Estimates, from a fitted model

For each compound: ML-estimated volume modulus [GPa]; ML-estimated highest phonon frequency [cm⁻¹]
FeH6Ni2, 130, 1500
GaGdI, 32, 240
FeS4Ta, 49, 400
Ti3Si0.28Ge0.72C2, 180, 680
F6K3Sc, 36, 510
Pb0.6Sr0.4O1.968, 110, 650
P2Sc, 100, 420
Cu2K2NiO2Se2, 38, 530
CMo2Sb, 190, 640
Al4As, 72, 380
O4PbSi, 90, 980
Ca2Cl18Cs11I6Tl3, 14, 260
Cmcm Cs4Si24, 76, 490
Pnma LaMn0.92Ga0.08O3, 130, 630
CN6Si4Tb2, 160, 1100
CuLa, 47, 130
Al2EuTe4, 27, 340
Ir2O6Sr, 110, 650
Ag2Ge4O9, 130, 870
GaMn2N, 130, 560
Ga3Se2F5, 45, 530
Sc2AlC0.55N0.45, 110, 630
C2Ho2Ru, 140, 790
As2Mo2Na, 56, 320
Mo2NaO8Tl3, 33, 880
La0.9Gd0.1, 29, 130
I4/mmm Ba2MgO8Tl2Zn2, 110, 630
As4EuFe4Na, 56, 300
CMn3Pb, 100, 600
ClO1.8S0.2, 11, 1200
Co3MgTe2, 66, 300
HfO4Sn, 210, 780